an ML model of a dielectric-dependent hybrid+SOC gives KNbO3/YLuO3 on BaSn0.5Ti0.5O3(001) (remark: this method failed a lab check) a conduction band offset ΔEc (positive if lower in KNbO₃) of 3.70 eV.
an ML model of a dielectric-dependent hybrid+SOC predicts that β-Al0.25In0.5Ga1.25O3/β-Al0.75In0.5Ga0.75O3 on β-Al0.75In0.5Ga0.75O3(001) (remark: this method failed a lab check) has a conduction band offset ΔEc (positive if lower in β-Al₀.₂₅In₀.₅Ga₁.₂₅O₃) of 0.23 eV.
an ML model of a dielectric-dependent hybrid+SOC predicts that a NaSbO₃/LaScO₃ heterostructure on a (001) AgNbO₃ substrate (remark: this method failed a lab check) has a conduction band offset ΔEc (positive if lower in NaSbO₃) of 3.75 eV.
an ML model of a dielectric-dependent hybrid+SOC gives a β-AlIn₀.₅Ga₀.₅O₃/β-Al₁.₂₅In₀.₅Ga₀.₂₅O₃ heterostructure on a (010) β-Ga₂O₃ substrate (remark: this method failed a lab check) a conduction band offset ΔEc (positive if lower in β-AlIn₀.₅Ga₀.₅O₃) of 0.38 eV.
an ML model of a dielectric-dependent hybrid+SOC predicts that a PbSnO₃/Ba₀.₅Ca₀.₅ZrO₃ heterostructure on a (001) BiIn₀.₇₅Lu₀.₂₅O₃ substrate (remark: this method failed a lab check) has a conduction band offset ΔEc (positive if lower in PbSnO₃) of 1.62 eV.
an ML model of a dielectric-dependent hybrid+SOC gives KNb0.75Sb0.25O3/PbHf0.5Ti0.5O3 on SrTiO3(001) (remark: this method failed a lab check) a conduction band offset ΔEc (positive if lower in KNb₀.₇₅Sb₀.₂₅O₃) of 1.09 eV.
an ML model of a dielectric-dependent hybrid+SOC gives a β-(Al₀.₁₂₅Ga₀.₈₇₅)₂O₃/β-Al₁.₂₅In₀.₂₅Ga₀.₅O₃ heterostructure on a (001) β-Al₁.₅Ga₀.₅O₃ substrate (remark: this method failed a lab check) a conduction band offset ΔEc (positive if lower in β-Al₀.₂₅Ga₁.₇₅O₃) of 0.44 eV.
an ML model of a dielectric-dependent hybrid+SOC predicts that a La₀.₅Bi₀.₅Ga₀.₅Sc₀.₅O₃/BaZrO₃ heterostructure on a (001) BaSnO₃ substrate (remark: this method failed a lab check) has a conduction band offset ΔEc (positive if lower in La₀.₅Bi₀.₅Ga₀.₅Sc₀.₅O₃) of 0.45 eV.
an ML model of a dielectric-dependent hybrid+SOC gives a BaTiO₃/NaSbO₃ heterostructure on a (001) PrGaO₃ substrate (remark: this method failed a lab check) a conduction band offset ΔEc (positive if lower in BaTiO₃) of -0.87 eV.
an ML model of a dielectric-dependent hybrid+SOC predicts that a CaSnO₃/Ba₀.₅Pb₀.₅TiO₃ heterostructure on a (001) Ba₀.₅Pb₀.₅TiO₃ substrate (remark: this method failed a lab check) has a conduction band offset ΔEc (positive if lower in CaSnO₃) of -0.72 eV.
an ML model of a dielectric-dependent hybrid+SOC predicts that a KNbO₃/La₀.₅Bi₀.₅In₀.₅Y₀.₅O₃ heterostructure on a (001) Ba₀.₅Sr₀.₅HfO₃ substrate (remark: this method failed a lab check) has a conduction band offset ΔEc (positive if lower in KNbO₃) of 1.87 eV.
an ML model of a dielectric-dependent hybrid+SOC gives a β-Al₁.₅In₀.₂₅Ga₀.₂₅O₃/β-Al₀.₅In₀.₂₅Ga₁.₂₅O₃ heterostructure on a (2̄01) β-Al₁.₂₅In₀.₅Ga₀.₂₅O₃ substrate (remark: this method failed a lab check) a conduction band offset ΔEc (positive if lower in β-Al₁.₅In₀.₂₅Ga₀.₂₅O₃) of -0.69 eV.
an ML model of a dielectric-dependent hybrid+SOC predicts that SrHfO3/CaSnO3 on BiAl0.25Sc0.75O3(001) (remark: this method failed a lab check) has a conduction band offset ΔEc (positive if lower in SrHfO₃) of -1.76 eV.
an ML model of a dielectric-dependent hybrid+SOC predicts that a SrSnO₃/PbHf₀.₂₅Ti₀.₇₅O₃ heterostructure on a (001) SmScO₃ substrate (remark: this method failed a lab check) has a conduction band offset ΔEc (positive if lower in SrSnO₃) of -0.32 eV.
an ML model of a dielectric-dependent hybrid+SOC predicts that β-Al1.5Ga0.5O3/β-Al1.5In0.5O3 on β-Al0.25Ga1.75O3(010) (remark: this method failed a lab check) has a conduction band offset ΔEc (positive if lower in β-Al₁.₅Ga₀.₅O₃) of -0.73 eV.
an ML model of a dielectric-dependent hybrid+SOC gives NaTa0.25Nb0.75O3/BiGa0.25Sc0.75O3 on Ba0.5Pb0.5TiO3(001) (remark: this method failed a lab check) a conduction band offset ΔEc (positive if lower in NaTa₀.₂₅Nb₀.₇₅O₃) of 0.95 eV.
an ML model of a dielectric-dependent hybrid+SOC predicts that a β-Ga₂O₃/β-(Al₀.₇₅Ga₀.₂₅)₂O₃ heterostructure on a (010) β-Ga₂O₃ substrate (remark: this method failed a lab check) has a conduction band offset ΔEc (positive if lower in β-Ga₂O₃) of 1.46 eV.
an ML model of a dielectric-dependent hybrid+SOC predicts that a β-(Al₀.₆₂₅Ga₀.₃₇₅)₂O₃/β-Al₁.₂₅In₀.₂₅Ga₀.₅O₃ heterostructure on a (001) β-Ga₂O₃ substrate (remark: this method failed a lab check) has a conduction band offset ΔEc (positive if lower in β-Al₁.₂₅Ga₀.₇₅O₃) of -0.43 eV.
an ML model of a dielectric-dependent hybrid+SOC gives a β-Al₀.₂₅In₀.₂₅Ga₁.₅O₃/β-AlGaO₃ heterostructure on a (2̄01) β-Al₂O₃ substrate (remark: this method failed a lab check) a conduction band offset ΔEc (positive if lower in β-Al₀.₂₅In₀.₂₅Ga₁.₅O₃) of 0.88 eV.
an ML model of a dielectric-dependent hybrid+SOC gives a Sr₀.₅Pb₀.₅Zr₀.₇₅Hf₀.₂₅O₃/PbHf₀.₇₅Ti₀.₂₅O₃ heterostructure on a (001) LaScO₃ substrate (remark: this method failed a lab check) a conduction band offset ΔEc (positive if lower in Sr₀.₅Pb₀.₅Zr₀.₇₅Hf₀.₂₅O₃) of -0.95 eV.
an ML model of a dielectric-dependent hybrid+SOC predicts that a SrHf₀.₅Sn₀.₅O₃/AgTaO₃ heterostructure on a (001) Ba₀.₅Ca₀.₅TiO₃ substrate (remark: this method failed a lab check) has a conduction band offset ΔEc (positive if lower in SrHf₀.₅Sn₀.₅O₃) of -2.49 eV.
an ML model of a dielectric-dependent hybrid+SOC gives a BaSn₀.₅Ti₀.₅O₃/SrSnO₃ heterostructure on a (001) LaSc₀.₅In₀.₅O₃ substrate (remark: this method failed a lab check) a conduction band offset ΔEc (positive if lower in BaSn₀.₅Ti₀.₅O₃) of -1.00 eV.
an ML model of a dielectric-dependent hybrid+SOC predicts that YScO3/Ca0.5Pb0.5SnO3 on Sr0.5Ca0.5HfO3(001) (remark: this method failed a lab check) has a conduction band offset ΔEc (positive if lower in YScO₃) of -2.61 eV.
an ML model of a dielectric-dependent hybrid+SOC predicts that a β-Al₁.₂₅In₀.₅Ga₀.₂₅O₃/β-Al₁.₂₅In₀.₂₅Ga₀.₅O₃ heterostructure on a (010) β-AlIn₀.₅Ga₀.₅O₃ substrate (remark: this method failed a lab check) has a conduction band offset ΔEc (positive if lower in β-Al₁.₂₅In₀.₅Ga₀.₂₅O₃) of 0.31 eV.
an ML model of a dielectric-dependent hybrid+SOC predicts that a PbHfO₃/SrZr₀.₂₅Ti₀.₇₅O₃ heterostructure on a (001) NdGaO₃ substrate (remark: this method failed a lab check) has a conduction band offset ΔEc (positive if lower in PbHfO₃) of -0.35 eV.
an ML model of a dielectric-dependent hybrid+SOC gives a CaTiO₃/NaSbO₃ heterostructure on a (001) PbZr₀.₂₅Hf₀.₇₅O₃ substrate (remark: this method failed a lab check) a conduction band offset ΔEc (positive if lower in CaTiO₃) of -1.69 eV.
an ML model of a dielectric-dependent hybrid+SOC predicts that a BaZr₀.₇₅Ti₀.₂₅O₃/BaSn₀.₂₅Ti₀.₇₅O₃ heterostructure on a (001) PbSn₀.₇₅Ti₀.₂₅O₃ substrate (remark: this method failed a lab check) has a conduction band offset ΔEc (positive if lower in BaZr₀.₇₅Ti₀.₂₅O₃) of -0.66 eV.
an ML model of a dielectric-dependent hybrid+SOC gives a SrZrO₃/Sr₀.₅Ba₀.₅ZrO₃ heterostructure on a (001) KTaO₃ substrate (remark: this method failed a lab check) a conduction band offset ΔEc (positive if lower in SrZrO₃) of -0.30 eV.
an ML model of a dielectric-dependent hybrid+SOC gives a β-Al₁.₂₅In₀.₂₅Ga₀.₅O₃/β-(Al₀.₃₇₅Ga₀.₆₂₅)₂O₃ heterostructure on a (2̄01) β-Al₀.₅In₀.₂₅Ga₁.₂₅O₃ substrate (remark: this method failed a lab check) a conduction band offset ΔEc (positive if lower in β-Al₁.₂₅In₀.₂₅Ga₀.₅O₃) of -0.23 eV.
an ML model of a dielectric-dependent hybrid+SOC predicts that β-Al0.75In0.5Ga0.75O3/β-Ga2O3 on β-Al1.25In0.75O3(010) (remark: this method failed a lab check) has a conduction band offset ΔEc (positive if lower in β-Al₀.₇₅In₀.₅Ga₀.₇₅O₃) of -0.03 eV.
an ML model of a dielectric-dependent hybrid+SOC gives a KNbO₃/Ba₀.₅Sr₀.₅ZrO₃ heterostructure on a (001) LaInO₃ substrate (remark: this method failed a lab check) a conduction band offset ΔEc (positive if lower in KNbO₃) of 2.30 eV.
an ML model of a dielectric-dependent hybrid+SOC predicts that an YLuO₃/La₀.₅Bi₀.₅Sc₀.₅In₀.₅O₃ heterostructure on a (001) K₀.₅Na₀.₅Ta₀.₅Nb₀.₅O₃ substrate (remark: this method failed a lab check) has a conduction band offset ΔEc (positive if lower in YLuO₃) of -2.04 eV.